Calculated results with some random noise added

Crystal  System  Theory  Remark  Complex binding energy, La_Hf(-1) + F_i(-1) → La_Hf–F_i(-2) [eV]
monoclinic HfO2  nearest-neighbour pair of a single La atom replacing Hf and the F_i defect  approximate HSE06  F_i can rearrange into a lower defect  0.23